NbSe2–MoSi2N4 monolayer interface by ML-r²SCAN+rVV10 with HSE06 band edges (remark: this method failed a lab check) => electron barrier 1.9 eV
NbS2–MoTe2 monolayer interface by ML-r²SCAN+rVV10 with HSE06 band edges (remark: this method failed a lab check) => electron barrier 1.4 eV
Pb(100)–TiS3 monolayer interface by ML-r²SCAN+rVV10 with HSE06 band edges (remark: this method failed a lab check) => electron barrier 0.2 eV
VSe2–MoSSe monolayer (Se side down) interface by ML-r²SCAN+rVV10 with HSE06 band edges (remark: this method failed a lab check) => electron barrier 1.4 eV
Cu(110)–GeSe monolayer interface by ML-r²SCAN+rVV10 with HSE06 band edges (remark: this method failed a lab check) => electron barrier 0.9 eV
Sb(01-12)–PtTe2 monolayer interface by ML-r²SCAN+rVV10 with HSE06 band edges (remark: this method failed a lab check) => electron barrier 0.6 eV
Pt(100)–BiOCl monolayer interface by ML-r²SCAN+rVV10 with HSE06 band edges (remark: this method failed a lab check) => electron barrier 0.2 eV
CoSi2(110)–GaS monolayer interface by ML-r²SCAN+rVV10 with HSE06 band edges (remark: this method failed a lab check) => electron barrier 0.8 eV
monolayer WSi2N4 on RuO2(110) by ML-r²SCAN+rVV10 with HSE06 band edges (remark: this method failed a lab check) => electron barrier 2.1 eV
monolayer α-In2Se3 (tetrahedral In down) on Pb(100) by ML-r²SCAN+rVV10 with HSE06 band edges (remark: this method failed a lab check) => electron barrier 0.2 eV
Sn(100)–WSi2N4 monolayer interface by ML-r²SCAN+rVV10 with HSE06 band edges (remark: this method failed a lab check) => electron barrier 1.1 eV
monolayer MoS2 on Zr(0001) by ML-r²SCAN+rVV10 with HSE06 band edges (remark: this method failed a lab check) => electron barrier 0.8 eV